Estimates for ideal, clean interfaces

surrogate r²SCAN+rVV10 gives the hexagonal YSi2 (10-11)/YGa2 (11-20) interface a work of separation of 1.7 J/m².
surrogate r²SCAN+rVV10 predicts that Fm-3m TaC(100) on I4/mmm TaNi2(112) has a work of separation of 4.3 J/m².
surrogate r²SCAN+rVV10 predicts that TiN(001) on HfSi(210) (FeB structure) (remark: this method has passed no lab check, and failed one on pairs that react) has a work of separation of 1.7 J/m².
surrogate r²SCAN+rVV10 predicts that the La2Zr2O7 (110)/GdGaO3 (100) interface has a work of separation of 1.3 J/m².